Wherever a method is named below, the value is a machine-learned estimate of what it would give, not a calculation or measurement. Some random noise has been added.

Based on surrogate r²SCAN, the segregation energy (minimum dopant energy over interface sites minus its energy within the semiconductor) for carbon at a site normally held by Ge at the plane of contact between amorphous Tm0.9Zn0.1O1.45 and Ge(001) (remark: an idealized interface; a learned potential made the glass) is estimated at about -0.4 eV.
Next is a Pt–Sc defect pair (Pt_i–Sc_i) in h-BN, where surrogate HSE puts the Eb for neutral pair from neutral constituents (isolated defects minus complex) at 2.34 eV.
Within the surrogate HSE approximation, the complex binding energy for neutral pair from neutral constituents (energy cost of separating the pair) for a substitutional Mn impurity at the Ga site next to a substitutional Sr impurity at the Ga site (Mn_Ga–Sr_Ga) in GaP takes the value about 1.1 eV.
For reference, the surrogate r²SCAN interface segregation energy for the PdCu3 (relaxed from COD 5910109)/Si(111) heterointerface hosting an extra carbon atom between lattice sites (remark: an idealized interface) is -1.9 eV.
For aluminum at an interstitial site at an interface site in the ScPt3/Si(111) stack (remark: an idealized interface), surrogate r²SCAN gives the minimum segregation energy (interface minus semiconductor interior, at the most favourable site) as about -3.5 eV.
